Calculated results with some random noise added

{"compound": "CuAu-I ordered In0.5Ga0.5As", "space_group": "P-4m2, No. 115", "system": "Be_Ga-V_In complex, ordered mixed crystal", "method": "approximate hybrid DFT (HSE06)", "remark": "Be_Ga–v_In can rearrange into a lower defect; v_In can rearrange into a lower defect", "pairing energy (Fermi energy at the conduction band edge, isolated defects minus complex) [eV]": -0.53}
{"compound": "ordered Hf0.5Zr0.5O2", "space_group": "Pc, No. 7", "system": "Y_Hf-Y_Hf complex, ordered mixed crystal", "method": "approximate hybrid DFT (HSE06)", "pairing energy ((Y_Hf-Y_Hf)⁰ formed from Y_Hf⁰ + Y_Hf⁰, isolated defects minus complex) [eV]": 0.29}
{"compound": "baddeleyite (zirconia)", "system": "C_O-Ge_Zr complex", "method": "approximate hybrid DFT (HSE06)", "remark": "some electrons of C_O–Ge_Zr(-4) may be the host's own", "pairing energy ((C_O-Ge_Zr)⁴⁻ formed from C_O²⁻ + Ge_Zr²⁻, isolated defects minus complex) [eV]": -0.8}
{"compound": "tetragonal SrTiO3", "space_group": "I4/mcm", "system": "vacancy of O next to interstitial H", "method": "approximate hybrid DFT (HSE06)", "remark": "sensitive to the host's soft mode; the perfect host can distort, which the reference lacks; the atom fills the vacancy", "pairing energy ((V_O-H_i)¹⁺ formed from V_O²⁺ + H_i¹⁺ + 2 e⁻, isolated defects minus complex) [eV]": 1.79}
{"compound": "cubic indium phosphide", "space_group": "F-43m, No. 216", "system": "Mg_In-Se_P complex", "method": "approximate hybrid DFT (HSE06)", "pairing energy (neutral pair from neutral constituents, isolated defects minus complex) [eV]": 1.58}
{"compound": "m-hafnium oxide", "system": "C_O-Cu_i complex", "method": "approximate hybrid DFT (HSE06)", "remark": "C_O–Cu_i(+5) may not be converged; a level of C_O–Cu_i may be missing", "pairing energy ((C_O-Cu_i)⁵⁺ formed from C_O⁴⁺ + Cu_i¹⁺, isolated defects minus complex) [eV]": -0.14}
{"compound": "wurtzite aluminum nitride", "space_group": "P63mc, No. 186", "system": "Ca_Al-S_N complex", "method": "approximate hybrid DFT (HSE06)", "pairing energy ((Ca_Al-S_N)¹⁺ formed from Ca_Al⁰ + S_N¹⁺, isolated defects minus complex) [eV]": 0.01}
{"compound": "alpha-quartz silica", "space_group": "P3221, No. 154", "system": "Al_Si-Sn_Si complex", "method": "approximate hybrid DFT (HSE06)", "pairing energy (neutral pair from neutral constituents, isolated defects minus complex) [eV]": 0.04}
{"compound": "bixbyite indium oxide", "system": "Zn_In-H_i complex", "method": "approximate hybrid DFT (HSE06)", "pairing energy ((Zn_In-H_i)⁰ formed from Zn_In¹⁻ + H_i¹⁺, isolated defects minus complex) [eV]": 1.26}
{"compound": "diamond-cubic germanium", "space_group": "Fd-3m, No. 227", "system": "Bi_Ge-Bi_Ge complex", "method": "approximate hybrid DFT (HSE06)", "pairing energy (Fermi energy at the conduction band edge, isolated defects minus complex) [eV]": 0.12}
{"compound": "zinc-blende GaAs", "space_group": "F-43m", "system": "B on Ga's site next to interstitial Li", "method": "approximate hybrid DFT (HSE06)", "pairing energy (neutral pair from neutral constituents, isolated defects minus complex) [eV]": 0.07}
{"compound": "beta-gallium oxide", "space_group": "C2/m, No. 12", "system": "Al_Ga-Be_Ga complex", "method": "approximate hybrid DFT (HSE06)", "pairing energy (neutral pair from neutral constituents, isolated defects minus complex) [eV]": 0.2}